Neural-network predictions for possibly hypothetical materials

an ML model of a dielectric-dependent hybrid + spin-orbit coupling run on Sr0.5Ca0.5SnO3/SrHfO3 on SrTiO3(001) (remark: this method failed a lab check) finished: valence-band offset (Sr0.5Ca0.5SnO3 minus SrHfO3) = -0.32 eV
an ML model of a dielectric-dependent hybrid + spin-orbit coupling run on junction between AgTaO3 and BaSnO3, pseudomorphic on La0.5Y0.5ScO3(001) (remark: this method failed a lab check) finished: valence-band offset (AgTaO3 minus BaSnO3) = 1.08 eV
an ML model of a dielectric-dependent hybrid + spin-orbit coupling run on junction between Sr0.5Ca0.5Zr0.75Sn0.25O3 and LaScxY1−xO3 (x = 0.25), pseudomorphic on SrSnO3(001) (remark: this method failed a lab check) finished: valence-band offset (Sr0.5Ca0.5Zr0.75Sn0.25O3 minus LaSc0.25Y0.75O3) = -0.63 eV
an ML model of a dielectric-dependent hybrid + spin-orbit coupling run on junction between AgTaO3 and LaxY1−xAlO3 (x = 0.5), pseudomorphic on LaAlO3(001) (remark: this method failed a lab check) finished: valence-band offset (AgTaO3 minus La0.5Y0.5AlO3) = 1.02 eV
an ML model of a dielectric-dependent hybrid + spin-orbit coupling run on junction between β-AlInxGa1−xO3 (x = 0.25) and β-Al1.5In0.25Ga0.25O3, pseudomorphic on β-Al0.5In0.25Ga1.25O3(010) (remark: this method failed a lab check) finished: valence-band offset (β-AlIn0.25Ga0.75O3 minus β-Al1.5In0.25Ga0.25O3) = 0.12 eV
an ML model of a dielectric-dependent hybrid + spin-orbit coupling run on junction between YInO3 and LaGaxSc1−xO3 (x = 0.75), pseudomorphic on PrScO3(001) (remark: this method failed a lab check) finished: valence-band offset (YInO3 minus LaGa0.75Sc0.25O3) = 0.18 eV
an ML model of a dielectric-dependent hybrid + spin-orbit coupling run on junction between NaTaxNb1−xO3 (x = 0.5) and YInO3, pseudomorphic on SrTiO3(001) (remark: this method failed a lab check) finished: valence-band offset (NaTa0.5Nb0.5O3 minus YInO3) = -0.38 eV
an ML model of a dielectric-dependent hybrid + spin-orbit coupling run on junction between La0.5Bi0.5Ga0.5Sc0.5O3 and LaAlxSc1−xO3 (x = 0.5), pseudomorphic on PrScO3(001) (remark: this method failed a lab check) finished: valence-band offset (La0.5Bi0.5Ga0.5Sc0.5O3 minus LaAl0.5Sc0.5O3) = 0.68 eV
an ML model of a dielectric-dependent hybrid + spin-orbit coupling run on CaZrO3/La0.5Y0.5ScO3 on K0.5Ag0.5TaO3(001) (remark: this method failed a lab check) finished: valence-band offset (CaZrO3 minus La0.5Y0.5ScO3) = -0.58 eV
an ML model of a dielectric-dependent hybrid + spin-orbit coupling run on LaAl0.75Sc0.25O3/LaGaO3 on Ba0.5Pb0.5TiO3(001) (remark: this method failed a lab check) finished: valence-band offset (LaAl0.75Sc0.25O3 minus LaGaO3) = 0.07 eV
an ML model of a dielectric-dependent hybrid + spin-orbit coupling run on junction between PbZrxHf1−xO3 (x = 0.25) and PbHfxSn1−xO3 (x = 0.25), pseudomorphic on PbZr0.5Hf0.5O3(001) (remark: this method failed a lab check) finished: valence-band offset (PbZr0.25Hf0.75O3 minus PbHf0.25Sn0.75O3) = 0.25 eV
an ML model of a dielectric-dependent hybrid + spin-orbit coupling run on junction between β-AlxIn1−xGaO3 (x = 0.75) and β-AlGaO3, pseudomorphic on β-Al0.75In0.5Ga0.75O3(010) (remark: this method failed a lab check) finished: valence-band offset (β-Al0.75In0.25GaO3 minus β-AlGaO3) = 0.02 eV
an ML model of a dielectric-dependent hybrid + spin-orbit coupling run on junction between LaxY1−xScO3 (x = 0.5) and KNbO3, pseudomorphic on Ba0.5Sr0.5HfO3(001) (remark: this method failed a lab check) finished: valence-band offset (La0.5Y0.5ScO3 minus KNbO3) = -0.36 eV
an ML model of a dielectric-dependent hybrid + spin-orbit coupling run on junction between β-Al1.25In0.5Ga0.25O3 and β-Al0.25In0.25Ga1.5O3, pseudomorphic on β-Ga2O3(−201) (remark: this method failed a lab check) finished: valence-band offset (β-Al1.25In0.5Ga0.25O3 minus β-Al0.25In0.25Ga1.5O3) = -0.03 eV
an ML model of a dielectric-dependent hybrid + spin-orbit coupling run on junction between PbSnO3 and LaAlO3, pseudomorphic on K0.5Na0.5NbO3(001) (remark: this method failed a lab check) finished: valence-band offset (PbSnO3 minus LaAlO3) = 0.50 eV
an ML model of a dielectric-dependent hybrid + spin-orbit coupling run on junction between β-(AlxGa1−x)2O3 (x = 0.375) and β-(AlxGa1−x)2O3 (x = 0.75), pseudomorphic on β-Al0.5Ga1.5O3(010) (remark: this method failed a lab check) finished: valence-band offset (β-Al0.75Ga1.25O3 minus β-Al1.5Ga0.5O3) = 0.15 eV